Predictions of a model fitted to DFT for known or invented materials

| compound | space group | system | method | remark | result |
|---|---|---|---|---|---|
| AgF | P63/mmc | (10-10) facet | ML-DFT-r2SCAN | - | workfunction 5.68 eV |
| Ge(111) contacted by Ni2B | - | - | ML-r²SCAN with HSE06 band edges | this method failed a lab check | n-type Schottky barrier height 0.61 eV |
| Ru(0001)–MgB-terminated aluminium diboride-type MgB2(10−14) interface | - | - | ML-r²SCAN+rVV10 | this method failed a lab check | W_sep 3.55 J m-2 |
| amorphous Mg73P27 oxide | - | - | ML-r²SCAN+rVV10 | a learned potential made the glass | Young's modulus (Y) 102 GPa |
| amorphous P82B18 oxide | - | - | ML-DFT-r2SCAN | a learned potential made the glass | static dielectric constant 4.93 |
| AlP(001) contacted by NbPd3 | - | - | ML-r²SCAN with HSE06 band edges | this method failed a lab check | n-type Schottky barrier height 0.76 eV |
| MnSnHfSe3 | I4/mmm | - | ML-DFT-r2SCAN | - | predicted VBM–CBM gap 0.00 eV |
| amorphous Ta70Si26Ti4 oxide | - | - | ML-DFT-r2SCAN | a learned potential made the glass | ΔE_f -2.91 eV per atom |
| CsSrDySe3 | P21/c | - | ML-HSE06+D3 | - | formation enthalpy -2.04 eV per atom |
| LuSbO3 | P6322 | - | ML-r²SCAN+rVV10 | - | formation enthalpy -2.63 eV per atom |
| Si(001) contacted by CuSe2 | - | - | ML-DFT-r2SCAN | - | interfacial energy 0.02 J m-2 |
| RbY2TlTe4 | R-3m | - | ML-DFT-HSE06 | - | predicted VBM–CBM gap 1.61 eV |
| PbHfxSn1−xO3 (x = 0.25)/BaSnxGe1−xO3 (x = 0.5) heterostructure, (001) orientation, at the in-plane lattice constant of PbSnO3 | - | - | an ML model of a dielectric-dependent hybrid + spin-orbit coupling | this method failed a lab check | valence-band edge of the first layer above that of the second layer 0.71 eV |
| MgCdHf2O6 | C2/c | (010) facet, from the bulk band edges | ML-r²SCAN+U | - | VBM depth below vacuum 7.03 eV |
| ReRuOsB6 | Ama2 | (013) surface | ML-RPBE | - | E_ad of H using RPBE -0.65 eV |
| Ti | P63/mmc | isolated Mo solute atom | ML-DFT-r2SCAN | - | solution energy relative to the elemental solute 0.59 eV |
| MgSnAs2 | I-42d | substitutional Fe impurity at the Sn site (Fe_Sn) | ML-r²SCAN+rVV10 with HSE06 band edges | further charges may be stable | charge-state transition level (0/−1) referenced to the VBM 0.38 eV |
| Cu2HgSiTe2Se2 | C2 | substitutional Sb impurity at the Te site (Sb_Te), under the most favorable growth conditions for the defect | ML-r²SCAN+rVV10 with HSE06 band edges | further charges may be stable | E_form (E_F at midgap) 0.81 eV |
| CdTa2S6 | Pnma | - | ML-DFT-r2SCAN | - | κ_L (avg., isotopically pure, 300 K, r2SCAN-BTE) 3.3 W/m·K |
| BiMgVO5 | P21/c | Ge on V's site, in the growth that favours it most | ML-r²SCAN with HSE06 band edges | further charges may be stable | E_form (E_F at midgap) 0.42 eV |
| GaNb gate on a-HfO2 | - | - | ML-DFT-r2SCAN | a learned potential made the glass | work per unit area to separate the interface without relaxation 1.17 J m-2 |
| In0.3125Ga0.6875As0.125Sb0.875/Cd0.6875Mg0.3125Se0.875Te0.125 on AlSb(001) | - | - | ML-HSE06 + spin-orbit coupling | this method failed a lab check | conduction-band edge of the second layer above that of the first layer 0.00 eV |
| non-crystalline Si0.42Sr0.4Ta0.18O1.45N0.16 | - | - | an ML model of a learned potential | - | ρ 4.43 g/cm^3 |
| Sr5Ni6C4 | C2/m | (40-1) facet | ML-RPBE | - | ΔE_ads(CH3) at the RPBE level 0.30 eV |
| Sc8TiSi3O20 | Immm | - | ML-DFT-r2SCAN | - | ε_s 17.9 |
| ZnO(000-1) contacted by Be5Au | - | - | ML-DFT-r2SCAN | - | interfacial energy -3.80 J m-2 |
| Cu2WSe4 | I-42m | - | ML-DFT-HSE06 | - | clamped-ion dielectric permittivity ε(∞) 6.80 |
| Hf2TiO5Se | P21/c | (100) facet | ML-r²SCAN+rVV10 | - | VBM depth below vacuum 6.70 eV |
| amorphous Si85Mg10Ti5 oxide | - | - | ML-DFT-HSE06 | a learned potential made the glass | predicted gap with tail states 4.75 eV |
| NiSi2(110) deposited on LiTaO3(11-20) | - | - | ML-r²SCAN+rVV10 with HSE06 band edges | this method failed a lab check | n-type Schottky barrier height 0.78 eV |
| FeSc2Ge2C | P4/mmm | - | ML-DFT-r2SCAN | - | K_0 117 GPa |
| Sc4SeS2 | Cmcm | neutral Sc monovacancy (V_Sc), Sc-rich limit | ML-r²SCAN+rVV10 | - | ΔE_f 1.14 eV |